Estimated by a model fitted to DFT

Within ML-HSE, an Al atom occupying a Si lattice site complexed with Li in an interstitial position in sinoite (Si2N2O) (remark: shallow levels aren't counted) is found to have a (+1/0) level relative to the valence band maximum of 0.09 eV. Within ML-predicted HSE, substitutional P complexed with Cr in an interstitial position in Si (remark: shallow levels aren't counted) is found to have a (+2/+1) level relative to the valence band maximum of 0.57 eV. Within surrogate HSE, an Al atom occupying a Ge lattice site complexed with a K atom occupying a Ge lattice site in α-quartz GeO2 [P3121] is found to have a pairing energy (positive = bound) for E_F at the CBM of -1.68 eV. Interstitial K next to interstitial O in beta-Ga2O3 [C2/m] was studied in estimated HSE, where its pairing energy (positive = bound) for E_F at midgap equals 0.34 eV. A Cl atom occupying a N lattice site complexed with a Hf atom occupying an Al lattice site in AlN was studied in estimated HSE (remark: shallow levels aren't counted), where its (0/−1) level's depth below the conduction band minimum equals 0.23 eV. Within surrogate r²SCAN, He diffusing interstitially in corundum Al2O3 [R-3c] (q=+2) is found to have a migration barrier of 2.46 eV. Within ML-estimated HSE, a N atom occupying a Si lattice site complexed with a P atom occupying a C lattice site in beta-SiC (remark: shallow levels aren't counted) is found to have a (+2/+1) level relative to the valence band maximum of 1.15 eV. Hf on O's site next to La on Hf's site in monoclinic HfO2 [P21/c] was studied in ML-predicted HSE, where its pairing energy (positive = bound) for Hf_{O}^+4 + La_{Hf}^-1 -> (Hf_{O}–La_{Hf})^+3 equals 1.72 eV. Within surrogate HSE, C on O's site next to Sc on Si's site in α-quartz SiO2 [P3221] is found to have a pairing energy (positive = bound) for C_{O}^0 + Sc_{Si}^-1 -> (C_{O}–Sc_{Si})^-1 of -0.37 eV. B on Zr's site next to La on Zr's site in HfZrO4 [Pc] (an ordered alloy) was studied in ML-estimated HSE, where its pairing energy (positive = bound) for Fermi level at the host's own trapped hole's level equals 1.08 eV. A Cl atom occupying a N lattice site complexed with H in an interstitial position in GaN was studied in estimated HSE (remark: shallow levels aren't counted), where its (+3/+1) level relative to the valence band maximum equals 1.59 eV. Within estimated r²SCAN, Re migration by the interstitial mechanism in ZnTe [F-43m] (zinc-blende, charge +1) is found to have a migration barrier of 1.08 eV.